Provenance: each value below was estimated by a machine-learned model emulating the named method, and none was calculated or measured. Some random noise has been added.

Surrogate HSE06 E_bind for neutral defects (positive = bound) for interstitial Au next to interstitial N in zinc-blende SiGe (F-43m, an ordered alloy): 1.5 eV.
The surrogate HSE06 value of the E_b (> 0 is attractive) for neutral pair from neutral constituents for interstitial N next to interstitial S in wurtzite AlN (P63mc) is about 1.53 eV.
We consider the (Mg(Ge) + Sc(i)) complex in zinc blende SiGe (F-43m, #216, an ordered alloy), for which the surrogate HSE06 pairing energy (> 0 is attractive) for neutral pair from neutral constituents is about 2.49 eV.
For the chromium(110)/lanthanum oxide (0001) stack with an amount of Cl equivalent to 1/4 ML between the layers (remark: not checked against measurements), surrogate r2SCAN gives the interfacial work of separation as about 0.6 J m⁻².
[surrogate HSE06] The binding energy (positive if they attract) (between neutral defects) for a La–Na defect pair (La(Hf)–Na(Hf)) in ferroelectric orthorhombic HfO2 is about -0.2 eV.
According to surrogate r2SCAN, the interface segregation energy (referenced to the dopant inside the semiconductor, negative if the best interface site attracts it) for one Hf atom in an interstitial position where hafnium meets silicon(110) (remark: an idealized interface) equals about -2.9 eV.
